Machine-learning estimates, not calculations

AlP(110) covered by Ni2Si(100) by ML-estimated r2SCAN+rVV10 (remark: this method failed a lab check: work of separation) → work of separation W_sep 2.2 J/m2
Ba(110)/NaTaO3(001) (orthorhombic perovskite type) interface by ML-estimated r2SCAN+rVV10 (remark: this method failed a lab check: a work of adhesion's change between two substrates) → work of separation W_sep 1.2 J/m2
CrO2(110) covered by NbRu(110) by ML-estimated r2SCAN+rVV10 → work of separation W_sep 3.5 J/m2
GaP(110) covered by Lu2WO6(101) by ML-estimated r2SCAN+rVV10 → work of separation W_sep 0.9 J/m2
Ru(0001)/N-terminated TaN(10−12) (tungsten carbide structure) interface by ML-estimated r2SCAN+rVV10 (remark: this method has passed no lab check, and failed one on pairs that react) → work of separation W_sep 2.8 J/m2
Mo(110) covered by PdHg(101) by ML-estimated r2SCAN+rVV10 → work of separation W_sep 3.4 J/m2
Al3Sc(111) on Mg-ended KMgF3(001) (cubic perovskite structure) by ML-estimated r2SCAN+rVV10 (remark: this method failed a lab check: a work of adhesion's change between two substrates) → work of separation W_sep 0.6 J/m2
GaAs(111)B covered by Nb6C5(110) by ML-estimated r2SCAN+rVV10 (remark: this method failed a lab check: work of separation) → work of separation W_sep 2.5 J/m2
P-6m2 WN(10-10) on Pm-3m TiTc(100) by ML-estimated r2SCAN+rVV10 → work of separation W_sep 3.3 J/m2
CdF2(111) covered by RuO2(100) by ML-estimated r2SCAN+rVV10 (remark: this method failed a lab check: work of separation) → work of separation W_sep 1 J/m2
ZrTe(10-11) covered by Ag(111) by ML-estimated r2SCAN+rVV10 → work of separation W_sep 1.8 J/m2
P4/mmm TaRu(101) on P6/mmm ScB2(0001) by ML-estimated r2SCAN+rVV10 → work of separation W_sep 5.8 J/m2
HfSi(210) covered by V3Si(100) by ML-estimated r2SCAN+rVV10 → work of separation W_sep 3.3 J/m2
cubic HfO2(110) covered by bcc W(110) by ML-estimated r2SCAN+rVV10 (remark: this method failed a lab check: work of separation) → work of separation W_sep 2 J/m2
Pm-3m LaZn(110) on I4/mmm Cs2HgO2(001) by ML-estimated r2SCAN+rVV10 (remark: this method failed a lab check: work of separation) → work of separation W_sep 1.2 J/m2
HgCdTe2(112) [zincblende (110)] covered by MgAg(110) by ML-estimated r2SCAN+rVV10 (remark: this method failed a lab check: work of separation) → work of separation W_sep 1.1 J/m2